Surrogate-model predictions for known or invented materials.

[ML-r2SCAN+rVV10 with HSE06 band edges] Fd-3m YPt2(110) on I41/amd TbPO4(110) (remark: this method failed a lab check; 4f levels left out): electron barrier height = 3.14 eV